Estimates, from a fitted model

Columns: ML-estimated volume per atom V₀ [Å³]; ML-estimated Debye temperature [K]
Li$_3$ReO$_5$, 9.86 441
PrIn0.8Au1.2Si2, 20.3 271
RbSiSe3, 30.3 151
TbIrSn$_5$, 23.6 230
RbV$_3$S$_8$, 22.4 230
scandium(II) oxide, 11.30 666
CuAuSe, 18.90 154
Sm2CuGe12S2, 20.0 309
MgSc$_3$GaSe$_5$S$_2$, 22.7 281
Ni$_3$As$_2$H$_{16}$O$_{16}$, 8.26 478
rubidium calcium trichloride, 30.3 230
F$_6$H$_6$MnN$_3$Tb, 10.02 346
FeCl2O8, 13.68 319
Tb$_3$KSb$_5$, 29.7 196
HoV$_6$S$_8$, 16.28 398
N2ClO3, 15.75 195
Na$_2$ZrCdP$_6$O$_{19}$, 13.52 449
La$_{13}$Ti$_7$Se$_{16}$O$_{15}$, 19.71 271
HfSe$_{1.4}$S$_{0.6}$, 24.1 202
H$_4$TeSO$_9$Br$_2$, 13.73 224
Ti$_2$Pr$_2$Ge$_{2.55}$Sb$_{0.45}$, 21.4 319
Sr$_4$Pr$_2$Cr$_2$Br$_2$O$_{11}$, 16.56 332
Cs$_4$K$_2$Pd$_3$Cl$_{16}$, 29.6 149
Mg$_9$Bi$_8$O$_{24}$, 12.45 386
LuMg$_3$Mn$_4$O$_{12}$, 9.74 629
K$_6$Hf$_3$B$_4$S$_{15}$, 23.9 234
Sr5La8Mg4O21, 14.58 424
HgH2Hf2OIN3, 15.60 215
ErCo3B4O12, 9.34 585
B$_8$Co$_3$Nb$_7$, 10.90 685
Ba$_2$MgP$_2$(H$_2$O$_5$)$_2$, 11.26 407
TmZn$_2$OsO$_6$ (P2$_1$/c), 11.48 408